ML-r2SCAN gives tetragonal Mg2ZrZn2SnP (space group I4/mmm) a rigidity modulus of 40 GPa.
ML-r2SCAN+rVV10 predicts that a (11-1)-oriented monoclinic Ga2SbTe4Cl7 surface (space group P21/c) has a surface formation energy of 0.2 J m-2.
ML-r2SCAN predicts that HgBiCl3F19 (space group C2) has an E_form of -1.1 eV atom⁻¹.
ML-r2SCAN+U gives a (11-20)-oriented rhombohedral Na4NiF6 surface (space group R-3c) (from the bulk band edges) an ionization potential (IP) of 6.1 eV.
ML-r2SCAN predicts that Rb2In2Sb2I (space group C2) has an E_form of -0.7 eV atom⁻¹.
ML-r2SCAN gives a (13-41)-oriented rhombohedral Rh4Ge3Sb6Se3 surface (space group R-3) an ionization potential (IP) of 4.9 eV.
ML-r2SCAN+U predicts that trigonal Li8Mn3Co8IrO24 (space group P3) has an average electron effective mass of 10 m_e.
ML-r2SCAN predicts that Sn(SO3)2 (space group P21/c) (remark: without LO-TO splitting) has a highest phonon wavenumber at q = 0 (without LO–TO splitting) of 1079 cm-1.
ML-r2SCAN+rVV10 gives glassy SiGeOx (Si:Ge = 89:11) (remark: a learned potential made the glass) a formation energy per atom (E_form) of -2.8 eV atom⁻¹.
ML-r2SCAN gives a (101)-oriented tetragonal Mg3Be8 surface (space group I41/amd) a surface formation energy of 1.5 J m-2.
ML-HSE06 + spin-orbit coupling predicts that AlAs0.6875P0.3125/GaP (substrate: Si0.3125Ge0.6875(001)) (remark: this method failed a lab check) has an electron barrier from AlAs0.6875P0.3125 into GaP of 0.1 eV.
ML-r2SCAN gives B/Si site exchange in cubic Rb3Si19B4 (space group P-43n) (charge: 0) a ΔE for site exchange of a nearby atom pair of 0.5 eV.
ML-HSE06 predicts that triclinic In12Si2SnSe6S18 (space group P1) has a predicted bandgap of 2.1 eV.
ML-r2SCAN+rVV10 gives triclinic InC5H3O4N2·H2O (space group P1) (remark: without LO-TO splitting) a highest phonon wavenumber at q = 0 (without LO–TO splitting) of 3455 cm-1.
ML-r2SCAN predicts that the neutral v(C) defect in orthorhombic Mn4GaC2 (space group Cmcm) (C-rich) has a formation energy E_f of 0.6 eV.
ML-HSE06 gives NaNbCdSbHO7 (space group P1) a predicted bandgap of 4.0 eV.
ML-r2SCAN+rVV10 predicts that bilayer NbOsSe4 (remark: this method failed a lab check) has an ideal work of separation of 0.37 J m-2.
ML-r2SCAN predicts that tetragonal Ba6TiZn20Pt10 (space group P-42m) has an E_form of -0.6 eV atom⁻¹.
ML-r2SCAN gives the 6H-SiC (0001)–Cr3Ge interface a γ_int of 2.5 J m-2.
ML-r2SCAN gives orthorhombic SrMg15Se8S8 (space group Fmm2) (remark: without LO-TO splitting) a highest phonon wavenumber at q = 0 (without LO–TO splitting) of 380 cm-1.
ML-r2SCAN+rVV10 gives glassy Se0.7Te0.26Ge0.04 (remark: a learned potential made the glass) a Young's modulus E of 14 GPa.
ML-r2SCAN gives monoclinic VCrMn4Co6B6 (space group Pm) a rigidity modulus of 161 GPa.
ML-r2SCAN gives cubic Ti6VCrCu (space group P-43m) a bare plasma frequency ω_pl of 2.0 eV.
ML-r2SCAN predicts that the ZnSe (110)–Fe2B interface has a γ_int of 2.7 J m-2.